Source of all values: a machine-learned model estimating the named method's output, not calculations or measurements. Some random noise has been added.

If you need the interfacial dopant segregation energy for substitutional In on the Si site in the interfacial region of NiGa/SiGe(110) (remark: an idealized interface), surrogate r2SCAN gives about -1.21 eV.
In the surrogate HSE06 description of the first-neighbour pair formed by a single Pd atom replacing Ge and Mn on a host lattice site in Ge, the pair binding energy (energy of the isolated neutral defects minus that of the neutral pair) is 0.54 eV.
System: a single F adatom directly beside the Sc adatom in monolayer WS2; functional: surrogate HSE06; binding energy (cost of moving the two defects far apart, all species neutral): 5.3 eV.
As for the S-on-N substitution and interstitial Ag in adjacent positions in the wurtzite AlN lattice (remark: all defects neutral), the pairwise binding energy with surrogate HSE06 comes out at 0.8 eV.
